Surrogate-model predictions

Q: What does surrogate r²SCAN+rVV10 give for Fm-3m TiN(100) on P212121 BeO2H2(001) (remark: this method failed a lab check: work of separation)?
A: The work of separation W_sep is 0.53 J/m^2.

Task: estimate the surrogate r²SCAN+rVV10 result for Hf2Si (101) (I4/mcm) on Ti3SiC2 (0001) (P6_3/mmc).
Answer: work of separation W_sep 3.71 J/m^2

Q: What does surrogate r²SCAN+rVV10 give for W2B (101) (I4/mcm) on Pd (111) (Fm-3m)?
A: The work of separation W_sep is 4.89 J/m^2.

Task: estimate the surrogate r²SCAN+rVV10 result for Rh (100) (Fm-3m) on CrB4 (101) (Pnnm).
Answer: work of separation W_sep 4.76 J/m^2

Task: estimate the surrogate r²SCAN+rVV10 result for P4/nmm BaZrN2(001) on C2/m BiSe2(100).
Answer: work of separation W_sep 1 J/m^2

Task: estimate the surrogate r²SCAN+rVV10 result for Au (100) (Fm-3m) on Ba3As2O8 (0001) (R-3m) (remark: this method failed a lab check: work of separation).
Answer: work of separation W_sep 0.48 J/m^2

Q: What does surrogate r²SCAN+rVV10 give for P6/mmm LaGa2(0001) on P63/mmc Er(0001)?
A: The work of separation W_sep is 3.08 J/m^2.

Q: What does surrogate r²SCAN+rVV10 give for W (110)/fluorite-type SrF2 (111) (remark: this method failed a lab check: a work of adhesion's change between two substrates)?
A: The work of separation W_sep is 0.62 J/m^2.

Q: What does surrogate r²SCAN+rVV10 give for MnF2 (110) (P4_2/mnm) on RuIn3 (101) (P4_2/mnm)?
A: The work of separation W_sep is 0.98 J/m^2.

Task: estimate the surrogate r²SCAN+rVV10 result for I-42d CaGeN2(110) on Pnma TlF3(101).
Answer: work of separation W_sep 2.32 J/m^2

Task: estimate the surrogate r²SCAN+rVV10 result for Cmmm Ta5B6(010) on Pnma LaAsTe(100) (remark: this method failed a lab check: work of separation).
Answer: work of separation W_sep 1.16 J/m^2

Task: estimate the surrogate r²SCAN+rVV10 result for Sr3Sn2O7 (100) (Cmcm) on NaErS2 (10-14) (R-3m).
Answer: work of separation W_sep 1.16 J/m^2

Q: What does surrogate r²SCAN+rVV10 give for Zr2Ni (101) (I4/mcm) on PbS (100) (Fm-3m) (remark: this method failed a lab check: work of separation)?
A: The work of separation W_sep is 2.51 J/m^2.

Q: What does surrogate r²SCAN+rVV10 give for V3Sb (111) (Pm-3n) on Mo2GaC (0001) (P6_3/mmc)?
A: The work of separation W_sep is 4.79 J/m^2.

Task: estimate the surrogate r²SCAN+rVV10 result for Ti5Si3 (10-10) (P6_3/mcm) on Ti2Se (100) (Pnnm).
Answer: work of separation W_sep 3.34 J/m^2

Q: What does surrogate r²SCAN+rVV10 give for CaWO4 (001) (I4_1/a) on LuN (100) (Fm-3m)?
A: The work of separation W_sep is 0.8 J/m^2.

Task: estimate the surrogate r²SCAN+rVV10 result for MgAg (111) (Pm-3m) on GaAs (110) (F-43m) (remark: this method failed a lab check: work of separation).
Answer: work of separation W_sep 1.23 J/m^2

Task: estimate the surrogate r²SCAN+rVV10 result for Cmc21 K2S3(010) on Pm-3m SrMnO3(100).
Answer: work of separation W_sep 1.32 J/m^2

Task: estimate the surrogate r²SCAN+rVV10 result for Zr5Te4 (100) (I4/m) on CsO (010) (Immm) (remark: this method failed a lab check: work of separation).
Answer: work of separation W_sep 0.29 J/m^2

Task: estimate the surrogate r²SCAN+rVV10 result for ZrSi (010) (Cmcm) on NdPt2 (110) (Fd-3m).
Answer: work of separation W_sep 3.31 J/m^2

Task: estimate the surrogate r²SCAN+rVV10 result for Pt2Si (101) (I4/mmm) on ZrTe2 (0001) (P-3m1).
Answer: work of separation W_sep 1.32 J/m^2

Q: What does surrogate r²SCAN+rVV10 give for P6/mmm ZrB2(10-11) on Fm-3m Co2FeAl(110)?
A: The work of separation W_sep is 3.94 J/m^2.

Q: What does surrogate r²SCAN+rVV10 give for LaS (100) (Fm-3m) on SrNb4O6 (001) (P4/mmm)?
A: The work of separation W_sep is 2.08 J/m^2.

Q: What does surrogate r²SCAN+rVV10 give for Fm-3m Pt(110) on Pnma YCrO3(001) (remark: this method failed a lab check: work of separation)?
A: The work of separation W_sep is 2.23 J/m^2.